SrZr0.5Ti0.5O3/PbZrO3 on PrScO3(001) was studied in an ML model of a dielectric-dependent hybrid+SOC (remark: this method failed a lab check), where its valence band lineup (SrZr0.5Ti0.5O3 measured from PbZrO3) equals -1.01 eV.
Within an ML model of a dielectric-dependent hybrid+SOC, the LaAl0.75Sc0.25O3/K0.5Ag0.5NbO3 interface, coherently strained to (001)-oriented KNbO3 (remark: this method failed a lab check) is found to have a valence band lineup (LaAl0.75Sc0.25O3 measured from K0.5Ag0.5NbO3) of -0.38 eV.
Within an ML model of a dielectric-dependent hybrid+SOC, the β-Al1.5In0.5O3/β-Al0.25In0.25Ga1.5O3 interface, coherently strained to (001)-oriented β-Ga2O3 (remark: this method failed a lab check) is found to have a valence band lineup (β-Al1.5In0.5O3 measured from β-Al0.25In0.25Ga1.5O3) of -0.29 eV.
the LaAl0.5In0.5O3/lanthanum gallate interface, coherently strained to (001)-oriented La0.5Y0.5ScO3 was studied in an ML model of a dielectric-dependent hybrid+SOC (remark: this method failed a lab check), where its valence band lineup (LaAl0.5In0.5O3 measured from LaGaO3) equals -0.08 eV.
Within an ML model of a dielectric-dependent hybrid+SOC, the Y0.5Bi0.5ScO3/LaAl0.25Sc0.75O3 interface, coherently strained to (001)-oriented PbSn0.5Ti0.5O3 (remark: this method failed a lab check) is found to have a valence band lineup (Y0.5Bi0.5ScO3 measured from LaAl0.25Sc0.75O3) of 0.88 eV.
Within an ML model of a dielectric-dependent hybrid+SOC, YScO3/CaSn0.5Ge0.5O3 on Ba0.5Pb0.5Zr0.5Ti0.5O3(001) (remark: this method failed a lab check) is found to have a valence band lineup (YScO3 measured from CaSn0.5Ge0.5O3) of 0.59 eV.
Within an ML model of a dielectric-dependent hybrid+SOC, the barium titanate/LaGa0.25Sc0.75O3 interface, coherently strained to (001)-oriented CaTiO3 (remark: this method failed a lab check) is found to have a valence band lineup (BaTiO3 measured from LaGa0.25Sc0.75O3) of 0.18 eV.
the K0.5Ag0.5NbO3/potassium tantalate interface, coherently strained to (001)-oriented BaTiO3 was studied in an ML model of a dielectric-dependent hybrid+SOC (remark: this method failed a lab check), where its valence band lineup (K0.5Ag0.5NbO3 measured from KTaO3) equals 0.48 eV.
the β-Al0.75Ga1.25O3/β-Al1.25Ga0.75O3 interface, coherently strained to (001)-oriented β-Ga2O3 was studied in an ML model of a dielectric-dependent hybrid+SOC (remark: this method failed a lab check), where its valence band lineup (β-Al0.75Ga1.25O3 measured from β-Al1.25Ga0.75O3) equals 0.14 eV.
the strontium stannate/La0.5Bi0.5ScO3 interface, coherently strained to (001)-oriented PrScO3 was studied in an ML model of a dielectric-dependent hybrid+SOC (remark: this method failed a lab check), where its valence band lineup (SrSnO3 measured from La0.5Bi0.5ScO3) equals -1.43 eV.
Within an ML model of a dielectric-dependent hybrid+SOC, YAl0.25Lu0.75O3/BaTiO3 on LaGa0.5Sc0.5O3(001) (remark: this method failed a lab check) is found to have a valence band lineup (YAl0.25Lu0.75O3 measured from BaTiO3) of 0.14 eV.
Within an ML model of a dielectric-dependent hybrid+SOC, PbTiO3/LaAlO3 on SrHf0.25Ti0.75O3(001) (remark: this method failed a lab check) is found to have a valence band lineup (PbTiO3 measured from LaAlO3) of 1.12 eV.
β-In0.5Ga1.5O3/β-Al0.25In0.25Ga1.5O3 on β-Al0.75In0.25GaO3(001) was studied in an ML model of a dielectric-dependent hybrid+SOC (remark: this method failed a lab check), where its valence band lineup (β-In0.5Ga1.5O3 measured from β-Al0.25In0.25Ga1.5O3) equals 0.11 eV.
Within an ML model of a dielectric-dependent hybrid+SOC, the BaZr0.75Hf0.25O3/Ba0.5Pb0.5SnO3 interface, coherently strained to (001)-oriented PbZr0.5Hf0.5O3 (remark: this method failed a lab check) is found to have a valence band lineup (BaZr0.75Hf0.25O3 measured from Ba0.5Pb0.5SnO3) of -0.25 eV.
the Ba0.5Sr0.5Sn0.5Ti0.5O3/sodium niobate interface, coherently strained to (001)-oriented LaGaO3 was studied in an ML model of a dielectric-dependent hybrid+SOC (remark: this method failed a lab check), where its valence band lineup (Ba0.5Sr0.5Sn0.5Ti0.5O3 measured from NaNbO3) equals -0.14 eV.
the Ba0.5Sr0.5ZrO3/K0.5Ag0.5TaO3 interface, coherently strained to (001)-oriented SrHf0.75Ti0.25O3 was studied in an ML model of a dielectric-dependent hybrid+SOC (remark: this method failed a lab check), where its valence band lineup (Ba0.5Sr0.5ZrO3 measured from K0.5Ag0.5TaO3) equals -0.59 eV.